Every entry in this file is a machine-learned estimate of what the listed functional would return, not a calculated or measured result. Some random noise has been added.

Based on estimated r2SCAN, the relaxed work of adhesion for the Ta(110)/TiO2-ended SrTiO3(001) (cubic perovskite structure) interface with 1.1e15 atoms/cm² of Mg (remark: not checked against measurements) is estimated at about 1.5 J/m2.
The estimated r2SCAN result for the relaxed work of separation of a film of In(101) on B-ended VB2(0001) (aluminium diboride structure) with 8.6e14 F atoms per square centimetre at the interface (remark: not checked against measurements) is 0.8 J/m².
Question: For Si-ended A15-type V3Si(111) coated with Ag(001), with 3.5 atoms of C per square nanometre at the boundary (remark: not checked against measurements), what is the relaxed separation work (lower of the values for leaving the impurity on the film or on the substrate) in estimated r2SCAN? Answer: 1.6 J/m2.
Next is an overlayer of Zn(0001) on V-ended A15-type V3Si(111) with 7.9 Zr atoms per square nanometre at the buried interface (remark: not checked against measurements), where estimated r2SCAN puts the work of adhesion (energy per area to part the interface into relaxed surfaces, leaving the impurity where the energy is lower) at about 2.9 J/m².
The value we adopt for the estimated r2SCAN interfacial work of separation (both surfaces relaxed, impurity retained by the one that binds it more strongly) of the NiAl(110)/HfN(001) (rock salt structure) boundary decorated with Ti at 1/4 monolayer coverage (remark: not checked against measurements) is about 2.4 J/m2.
Estimated r2SCAN+rVV10 | Pt(111) deposited over O at a dose of 7.0e14 cm^-2 on Ga-ended Ti2GaC(0001) (211 MAX structure) (remark: this method has passed no lab check, and failed one on pairs that react) | relaxed work of separation (impurity left on the energetically preferred surface) | 4.0 J/m²
The estimated r2SCAN result for the work of separation (relaxed, with the impurity staying on whichever surface gives the lower energy) of Zn(0001) bonded to C-ended tungsten carbide-type WC(0001) with C impurities at 5.9e14 cm⁻² in between (remark: not checked against measurements) is 1.30 J/m².
Estimated r2SCAN | rutile-type SnO2(110) coated with Pd(111), with Cl at an areal density of 7.8 nm^-2 at the boundary (remark: not checked against measurements) | relaxed interfacial work of separation | 0.1 J/m2
Turning to Cr(110)/fluorite-type CaF2(111) with B at 8.9 atoms per nm² between film and substrate (remark: this method failed a lab check: a work of adhesion's change between two substrates), the estimated r2SCAN+rVV10 work of separation after relaxation amounts to 0.2 J/m2.
Note that the estimated r2SCAN separation energy per unit area (after relaxation, impurity kept on the side that minimizes the energy) for the Ga(010)-on-WSi2(001) (molybdenum disilicide structure) interface carrying 6.5 H atoms per square nanometre (remark: not checked against measurements) is 1.70 J/m2.
Estimated r2SCAN relaxed interfacial work of separation for Ag(001) on corundum-type Al2O3(0001) with 5.1e14 H atoms per square centimetre between them (remark: not checked against measurements): 0.4 J/m2.
The value we adopt for the estimated r2SCAN interfacial work of separation (both surfaces relaxed, impurity retained by the one that binds it more strongly) of Ag(001)/ZrO2(101) (tetragonal zirconia structure) with a sheet density of 2.9e14 B atoms per cm² between film and substrate (remark: not checked against measurements) is 0.55 J/m².
The predicted work of separation after relaxation for the Rh(111)-on-O-ended delafossite-type PdCoO2(0001) interface carrying 1.3e15 B atoms per square centimetre (remark: not checked against measurements), using estimated r2SCAN, is 3.7 J/m².
In the estimated r2SCAN+rVV10 description of the Ir(111)/CaSnO3(001) (orthorhombic perovskite structure) boundary decorated with 9.0e14 O atoms per square centimetre (remark: this method failed a lab check: a work of adhesion's change between two substrates), the impurity-modified work of separation is 0.6 J/m2.
When Mg(0001) on W-ended tungsten carbide-type WC(0001) with an amount of F equivalent to 1/4 ML between them (remark: not checked against measurements) is treated with estimated r2SCAN, the interfacial work of separation (both surfaces relaxed, impurity retained by the one that binds it more strongly) is 2.51 J/m².
With exchange and correlation described by estimated r2SCAN, the relaxed work of adhesion for a film of In(101) on LiNbO3(11-20) (lithium niobate structure) with an amount of Cl equivalent to 1/3 ML at the interface (remark: not checked against measurements) is about 0.69 J/m².
